Estimates, from a fitted model

ML-estimated direct gap [eV]:
IrSbSe is 1.5
Ru0.4Pd0.6S1.97 is 1.1
Sn0.99In0.01S is 1.3
KNb3FeO9 is 2.1
SrHoAgSe3 is 2.4
CsSrAsS4 is 3.1
Fe0.5Ni0.5Se (#129) is 0.64
KSiS4Sb (#62) is 2.8
RbSnP is 1.1
Co4O3 is 1.8
Ni0.89Cr0.11WO4 is 2.8
Sr2Os2O7 is 0.39
Si0.0646Ag0.0034Ge0.916Tl0.016 is 0.73
Al6S7 is 2.7
Cd2SnGeAs4 is 0.54
Li4TiSe4 is 2.7